Approximate values: calculated results with some random noise added.

Applied to the S$_{As}$-Ga$_{As}$ associate in GaAs (gallium arsenide), approximate HSE06 gives the pair binding energy (neutral defects, energy cost of separating the pair) as about 1.04 eV.
Modelling substitutional S on Ge or Si sites at the Si$_{0.75}$Ge$_{0.25}$/Si(001) interface (2D concentration of 1.69×10¹⁴ atoms per cm²) (remark: the alloy is an ordered stand-in) with approximate HSE06, one finds that the E$_{seg}$ (relative to bulk Si$_{0.75}$Ge$_{0.25}$) is 0.0 eV.
In this work, the metastable charge-state transition level (-1/-2) under the CBM for the V$_{N}$-Ge$_{Al}$ associate in AlN (aluminum nitride) at the approximate HSE06 level is 1.20 eV.
The entry for the 2D heterostructure PtSTe/MoS$_{2}$ (remark: this method failed a lab check: barrier for holes) records the approximate r2SCAN+rVV10 with HSE06 band edges valence band lineup (MoS$_{2}$ measured from PtSTe) as -1.34 eV.
Checked the approximate HSE06 dopant energy on the In sublattice deep inside InP, relative to the primary interface site for substitutional Sc on the Al or In site at the In$_{0.5}$Al$_{0.5}$As/InP(001) heterointerface (2D concentration of 1.43×10¹⁴ atoms per cm²) and got about 0.0 eV.
The conduction band lineup (GeI$_{2}$ measured from HfNBr) obtained with approximate r2SCAN+rVV10 with HSE06 band edges for the 2D heterostructure GeI$_{2}$/HfNBr is 0.61 eV.
Approximate r2SCAN puts the upper-bound estimate of the three-dimensional migration energy barrier for zinc diffusing interstitially in rutile GeO$_{2}$ (No. 136, charge state +2) at 2.3 eV.
For Rh Σ3(112) with O_i at GB site 2, the segregation energy per defect expected from approximate r2SCAN (Ansatz, on a learned potential's structure, mesh ang: 32) is about -0.47 eV.
When Fm-3m MgO(100) on P63/mmc MoTe2(0001) is treated with approximate r2SCAN+rVV10 with HSE06 band edges, the conduction band lineup (MgO measured from MoTe$_{2}$) is about 4.6 eV.
